Output of a DFT surrogate for possibly hypothetical materials (not first-principles results)

[ML-r2SCAN+rVV10 with HSE06 band edges] polar orthorhombic hafnia-type hafnium oxide (100)–gallium (010) interface: electron barrier = 1.76 eV
[ML-r2SCAN+rVV10] amorphous Zn50Si27Al23 oxide (remark: a learned potential made the glass): density = 3.89 g/cm³
[ML-DFT (r2SCAN)] Li₂TaNbO₆ in R3: electronic permittivity = 4.82
[ML-DFT (r2SCAN)] ScTi₅MnNb₃ in Pmma: plasma frequency = 2.69 eV